Estimates, from a fitted model

For each compound: ML-estimated Debye characteristic temperature [kelvin]; ML-estimated thermal conductivity [W/mK]; ML-estimated formation enthalpy [eV/atom]
Ag<sub>2</sub>Al<sub>7</sub>Yb<sub>3</sub> | 319, 27, -0.40
SnHfF<sub>6</sub> | 263, 1.2, -3.3
NiLaN<sub>2</sub> (Amm2, no. 38) | 402, 6.2, -0.9
Te15Pt17 | 199, 33, -0.29
CaBi<sub>4</sub>Te<sub>7</sub> | 161, 1.0, -0.41
Ni<sub>2</sub>PrSbO<sub>6</sub> (Fm-3m, no. 225) | 478, 4.1, -2.1
In<sub>3</sub>Cs<sub>5</sub> | 81.1, 0.57, -0.17
SnCu<sub>2</sub>ZnS<sub>2</sub>Te<sub>2</sub> | 247, 2.2, -0.42
Dy<sub>3.93</sub>Ce<sub>1.07</sub>Ni (F-43m, no. 216) | 153, 0.75, -0.21
RbKTe<sub>3</sub>P | 125, 0.68, -0.70
MnPrNO | 340, 4.9, -2.0
CuLaP | 340, 2.7, -1.1
Cr<sub>3</sub>Na<sub>2</sub>P<sub>3</sub> | 331, 5.5, -0.52
B2PtRh2 | 354, 21, -0.34
PCo<sub>0.9</sub>V<sub>1.1</sub> | 585, 9, -0.80
RuInLa<sub>4</sub> | 166, 0.72, -0.41